crystal & space group & case & theory & remark & result \\
\hline
Rb₃AsO₄ & No. 62 & arsenic-on-rubidium antisite (AsRb) & ML-r2SCAN with HSE06 band edges & further charges may be stable & (1+/0) CTL above the VBM 2.65 eV \\
Mn6GaGe & P41 & (001) surface & ML-RPBE & - & Ead of H using RPBE -0.45 eV \\
PtCoO₂(112̄0) on a PbBr₂(100) substrate, fit 3 & - & - & ML-r2SCAN+rVV10 & this method failed a lab check & separation work 0.84 J/m² \\
Ga8C3N4 & R-3m & - & ML-DFT-r2SCAN & - & formation energy -0.10 eV atom⁻¹ \\
Al₀.₃₆Si₀.₃₅Sc₀.₂₉OxNy glass (N/(N+O) = 0.08) & - & - & an ML model of a learned potential & - & ρ_mass 2.95 g/cc \\
In₀.₈₅Ge₀.₁₅OxNy glass (N/(N+O) = 0.5) & - & - & ML-r2SCAN+rVV10 & a learned potential made the glass & mass density ρm 6.61 g/cc \\
(100)-oriented MoTi surface & No. 67 & - & ML-DFT-r2SCAN & - & surface energy 2.43 J/m² \\
non-crystalline Mo₆₁W₃₉ (2.417 g/cc) & - & - & ML-r2SCAN+rVV10 & a learned potential made the glass & formation energy per atom 0.50 eV atom⁻¹ \\
CaAl₄S₇ & No. 31 & - & ML-DFT-HSE06 & - & estimated band-gap energy 4.46 eV \\
Y₂Si₂O₇(110) on a MnPt(110) substrate & - & - & ML-r2SCAN+rVV10 & this method failed a lab check & separation work 1.43 J/m² \\
(010)-oriented SrWON₂ surface & No. 38 & - & ML-DFT-r2SCAN & - & VBM depth below vacuum 5.19 eV \\
bcc Mo & - & dilute-limit Ge incorporation & ML-DFT-r2SCAN & - & ΔH_sol (elemental solute reference) -0.04 eV \\
MgZnTe2 & Pna21 & (010) surface & ML-r2SCAN+rVV10 & - & surface energy 0.40 J/m² \\
β-Al₀.₇₅Ga₁.₂₅O₃/β-Al₁.₂₅In₀.₅Ga₀.₂₅O₃ grown on β-Al₀.₅In₀.₅GaO₃(2̄01) & - & - & an ML model of a dielectric-dependent hybrid + SOC & this method failed a lab check & valence band offset (β-Al₀.₇₅Ga₁.₂₅O₃ relative to β-Al₁.₂₅In₀.₅Ga₀.₂₅O₃) -0.03 eV \\
(0001)-oriented NbNiIr surface & No. 194 & - & ML-DFT-r2SCAN & - & Ead of C using r²SCAN 2.10 eV \\
SrY3Ta4Ga3Si & P63/mmc & (10-10) surface & ML-DFT-r2SCAN & - & surface energy 1.36 J/m² \\
C₈H₄N₂ & No. 31 & - & ML-DFT-r2SCAN & - & modulus of elasticity in shear 5.6 GPa \\
RuOCl₃ & No. 136 & - & ML-DFT-HSE06 & - & estimated band-gap energy 1.02 eV \\
MgTe & P6422 & P on Te's site & an ML model of the study of a defect (r2SCAN+rVV10, against HSE06's band edges) & further charges may be stable & defect formation energy for a midgap Fermi level, minimized over the allowed atomic chemical potentials 0.55 eV \\
Sc₆GeTe₃ & No. 12 & - & ML-DFT-r2SCAN & - & compression modulus 65 GPa \\
Hf₉In₂N₇O & No. 65 & neutral vacancy on the nitrogen sublattice (VN), N-rich limit & ML-DFT-r2SCAN & - & defect formation enthalpy ΔHf 3.13 eV \\
amorphous Si69Mn31 oxynitride with 18% N & - & - & ML-r2SCAN+rVV10 & a learned potential made the glass & E 84 GPa \\
Fe3Ta on amorphous HfO2 with 7 O/nm² between them & - & - & ML-DFT-r2SCAN & a learned potential made the glass & W_sep (unrelaxed) 3.01 J/m² \\
(201̄)-oriented TlTaOI₄ surface & No. 5 & - & ML-DFT-r2SCAN & - & VBM depth below vacuum 5.98 eV \\